{"compound": "cubic Pb3Y4F18", "space_group": "I-43m, no. 217", "method": "ML-HSE", "ε_inf": 2.69}
{"compound": "LaHo3S6", "space_group": "P21/m", "method": "ML-HSE", "ε_inf": 5.95}
{"compound": "monoclinic Ca2TiZn3Si6O19", "space_group": "P21/c, no. 14", "method": "ML-r²SCAN", "r2SCAN-calculated ε_inf": 3.02}
{"compound": "orthorhombic RbScF4", "space_group": "Pbcn, no. 60", "method": "ML-r2SCAN and r2SCAN+rVV10", "ε_inf": 2.13}
{"compound": "rhombohedral Pb5Hf4TiO15", "space_group": "R3m, no. 160", "method": "ML-r²SCAN", "ε_inf": 5.56}
{"compound": "hexagonal YNbN2", "space_group": "P63/mmc, no. 194", "method": "ML-r²SCAN", "ε_inf": 18.4}
{"compound": "monoclinic K2BaSc3NiP2O14", "space_group": "P21/c, no. 14", "method": "ML-r2SCAN+U and HSE06", "ε_inf": 3.57}
{"compound": "cubic Ca2AlSbO6", "space_group": "Fm-3m, no. 225", "method": "ML-r²SCAN", "ε_inf": 3.58}
{"compound": "triclinic Li3VO4·8H2O", "space_group": "P1, no. 1", "method": "ML-r²SCAN", "r2SCAN-calculated ε_inf": 2.38}
{"compound": "triclinic C17H14O7", "space_group": "P-1, no. 2", "method": "ML-r²SCAN", "ε_inf": 2.97}
{"compound": "tetragonal LaV3O6", "space_group": "P42, no. 77", "method": "ML-HSE", "ε_inf": 5.12}
{"compound": "triclinic C22H18N4O2", "space_group": "P-1, no. 2", "method": "ML-r²SCAN", "r2SCAN-calculated ε_inf": 3.21}
{"compound": "spinel Y2CaS4", "method": "ML-r2SCAN and r2SCAN+rVV10", "ε_inf": 4.65}
{"compound": "monoclinic KSbB2O6", "space_group": "Cc, no. 9", "method": "ML-HSE", "ε_inf": 2.69}
{"compound": "triclinic Si6H10C3SN2", "space_group": "P-1, no. 2", "method": "ML-r2SCAN+rVV10 and HSE06", "ε_inf": 3.33}
{"compound": "BaZnSbTe4", "space_group": "P21/c", "method": "ML-r²SCAN", "r2SCAN-calculated ε_inf": 11.2}
{"compound": "hexagonal Y3CuGeSe7", "space_group": "P63, no. 173", "method": "ML-HSE", "ε_inf": 7.82}
{"compound": "NiSnCl6", "space_group": "I-42m", "method": "ML-r2SCAN+U and HSE06", "ε_inf": 3.27}
{"compound": "monoclinic LiTlMgSe3", "space_group": "Cm, no. 8", "method": "ML-r²SCAN", "r2SCAN-calculated ε_inf": 5.77}
{"compound": "monoclinic Cs2LaTi3BiO10", "space_group": "P21/c, no. 14", "method": "ML-r²SCAN", "ε_inf": 3.96}
{"compound": "monoclinic Ba5Ti2Co2Ag2O15", "space_group": "P2, no. 3", "method": "ML-r2SCAN+U and HSE06", "ε_inf": 6.66}
{"compound": "rhombohedral Tl3AsS3", "space_group": "R3m, no. 160", "method": "ML-r2SCAN and r2SCAN+rVV10", "ε_inf": 8.9}
{"compound": "CoBa2O4", "space_group": "I41/amd", "method": "ML-r2SCAN+U and HSE06", "ε_inf": 4.43}
{"compound": "tetragonal BeSe", "space_group": "I41md, no. 109", "method": "ML-r²SCAN", "r2SCAN-calculated ε_inf": 5.52}